Neither calculated nor measured, every value below is a machine-learned model's estimate of what the named method would find. Some random noise has been added.

System: the defect in Si made by adding one N atom in an interstitial position to a dopant-vacancy complex of composition Be3V (remark: all defects neutral); functional: surrogate HSE06; interstitial-to-cluster binding energy: 3.7 eV.
For the Hf interstitial sitting between the TiNi2Ga (relaxed from COD 1522461) film and the SiGe(001) surface (remark: an idealized interface), we find the surrogate r2SCAN best-site segregation energy to be about -3.4 eV.
The value we adopt for the surrogate r2SCAN+rVV10 work of adhesion (energy per area to part the interface into relaxed surfaces, leaving the impurity where the energy is lower) of the Mo(110)/baddeleyite-type HfO2(111) boundary decorated with 2.1e14 O atoms per square centimetre (remark: this method failed a lab check: a work of adhesion's change between two substrates) is 1.8 J/m2.
Note on one F atom in an interstitial position and Co at an interstitial site on neighbouring sites in cubic BN: defect binding energy (pair and separate parts all uncharged, positive means bound) with surrogate HSE06 is about 4.8 eV.
This section concerns one Nb atom in place of a host Hf atom adjacent to an extra Au atom between lattice sites in HfSiO4, whose neutral-pair binding energy in surrogate HSE06 is 3.5 eV.
The value we adopt for the surrogate r2SCAN+rVV10 relaxed separation work of a film of Al(001) on MgB2(10-11) (aluminium diboride structure) with 7.4e14 O atoms per square centimetre at the interface (remark: this method has passed no lab check, and failed one on pairs that react) is 1.7 J/m2.
Applied to the dopant-decorated vacancy NBe2V in germanium, surrogate HSE06 gives the total complex binding energy (summed formation energies of the neutral constituents minus that of the neutral cluster) as 3.06 eV.
For Nb at a site normally held by Sn and Nb substituting for Sn on neighbouring sites in SnO2 (P42/mnm), surrogate HSE06 gives the pair stabilization energy (energy saved by combining two neutral defects into a neutral complex) as 0.2 eV.
In surrogate r2SCAN, the work of adhesion (energy per area to part the interface into relaxed surfaces, leaving the impurity where the energy is lower) associated with NiAl(110) in contact with MoB(110) (α-MoB structure) across an interface containing O at 13.4 atoms per nm² (remark: not checked against measurements) is about 0.5 J/m².
Within the surrogate r2SCAN+rVV10 approximation, the relaxed separation work for the Nb(110)/CrB-type NbB(111) interface after the addition of a sheet density of 2.4e14 Cl atoms per cm² (remark: this method has passed no lab check, and failed one on pairs that react) takes the value 3.2 J/m².
Surrogate HSE06 predicts the binding energy (drop in energy from two distant neutral defects to one neutral pair) for one F atom in place of a host O atom and the Cr_Be substitutional defect in adjacent positions in the BeO lattice to be 0.77 eV.
